Q: What does ML-r²SCAN+rVV10 with HSE06 band edges give for the SrH2(100)/LaCuOSe(102) heterojunction?
A: The valence band step from LaCuOSe to SrH2 is -1.4 eV.

Task: estimate the ML-r²SCAN+rVV10 with HSE06 band edges result for I-42d CuAlTe2(110) on I4/m Ba2CaWO6(112).
Answer: valence band step from Ba2CaWO6 to CuAlTe2 3.2 eV

Task: estimate the ML-r²SCAN+rVV10 with HSE06 band edges result for the Ta3N5(110)/Cu2ZnSnS4(100) heterojunction.
Answer: valence band step from Cu2ZnSnS4 to Ta3N5 -1.0 eV

Q: What does ML-r²SCAN+rVV10 with HSE06 band edges give for the NaBiO3(0001)/MnS(100) heterojunction?
A: The valence band step from MnS to NaBiO3 is -2.7 eV.

Q: What does ML-r²SCAN+rVV10 with HSE06 band edges give for P-3m1 CaMg2Sb2(0001) on P42/mnm SnO2(110)?
A: The valence band step from SnO2 to CaMg2Sb2 is 3.4 eV.

Q: What does ML-r²SCAN+rVV10 with HSE06 band edges give for the ZrS3(001)/Ho2O3(110) heterojunction (remark: 4f levels left out)?
A: The valence band step from Ho2O3 to ZrS3 is -0.5 eV.

Q: What does ML-r²SCAN+rVV10 with HSE06 band edges give for the SmSI(0001)/cubic SrZrO3(100) heterojunction, coincidence cell 3 (remark: 4f levels left out)?
A: The valence band step from SrZrO3 to SmSI is -0.8 eV.

Task: estimate the ML-r²SCAN+rVV10 with HSE06 band edges result for Cm InGa3N4(010) [wurtzite (11-20)] on R-3m Ca2PI(0001).
Answer: valence band step from Ca2PI to InGa3N4 -0.1 eV

Task: estimate the ML-r²SCAN+rVV10 with HSE06 band edges result for the BeTe(110)/cubic CdS(110) heterojunction.
Answer: valence band step from CdS to BeTe 1.4 eV

Q: What does ML-r²SCAN+rVV10 with HSE06 band edges give for P21/m ZrS3(001) on I41/a CaWO4(001)?
A: The valence band step from CaWO4 to ZrS3 is 1.8 eV.

Task: estimate the ML-r²SCAN+rVV10 with HSE06 band edges result for the ZnAl2Se4(001)/rhombohedral Al2O3(0001) heterojunction, coincidence cell 2.
Answer: valence band step from Al2O3 to ZnAl2Se4 2.2 eV

Q: What does ML-r²SCAN+rVV10 with HSE06 band edges give for the BaCu2S2(101)/InSe(0001) [P-6m2] heterojunction?
A: The valence band step from InSe to BaCu2S2 is 0.7 eV.

Q: What does ML-r²SCAN+rVV10 with HSE06 band edges give for Ibam SiS2(010) on I4/mmm K2HgO2(001)?
A: The valence band step from K2HgO2 to SiS2 is -2.6 eV.

Q: What does ML-r²SCAN+rVV10 with HSE06 band edges give for the GeS(100)/tetragonal ZrO2(001) heterojunction?
A: The valence band step from ZrO2 to GeS is 3.7 eV.

Q: What does ML-r²SCAN+rVV10 with HSE06 band edges give for the LaScO3(100)/trigonal SiO2(10-10) heterojunction?
A: The valence band step from SiO2 to LaScO3 is 1.7 eV.

Q: What does ML-r²SCAN+rVV10 with HSE06 band edges give for the Ge4As2Te7(0001)/MgMoO4(110) heterojunction?
A: The valence band step from MgMoO4 to Ge4As2Te7 is 3.4 eV.

Task: estimate the ML-r²SCAN+rVV10 with HSE06 band edges result for Pm-3m BaZrO3(110) on Pbcm TlF(100).
Answer: valence band step from TlF to BaZrO3 -0.6 eV

Task: estimate the ML-r²SCAN+rVV10 with HSE06 band edges result for Immm K2PtS2(001) on Pnma Sr2Ge(100).
Answer: valence band step from Sr2Ge to K2PtS2 -2.1 eV

Q: What does ML-r²SCAN+rVV10 with HSE06 band edges give for the SnS2(0001)/Ge4As2Te7(0001) heterojunction?
A: The valence band step from Ge4As2Te7 to SnS2 is -2.2 eV.

Task: estimate the ML-r²SCAN+rVV10 with HSE06 band edges result for Fdd2 PtF4(010) on R-3c Al2O3(01-12), fit 2.
Answer: valence band step from Al2O3 to PtF4 0.3 eV

Task: estimate the ML-r²SCAN+rVV10 with HSE06 band edges result for the trigonal Si3N4(10-10)/AgGaSe2(110) heterojunction.
Answer: valence band step from AgGaSe2 to Si3N4 -1.3 eV

Task: estimate the ML-r²SCAN+rVV10 with HSE06 band edges result for the PbI2(0001) [4H polytype]/Ba4Sb2O(101) heterojunction.
Answer: valence band step from Ba4Sb2O to PbI2 -2.5 eV

Task: estimate the ML-r²SCAN+rVV10 with HSE06 band edges result for the CaZrO3(001)/B6P(10-11) heterojunction.
Answer: valence band step from B6P to CaZrO3 -2.6 eV

Task: estimate the ML-r²SCAN+rVV10 with HSE06 band edges result for Fm-3m PbTe(110) on Pnnm CaBr2(110), fit 2.
Answer: valence band step from CaBr2 to PbTe 2.8 eV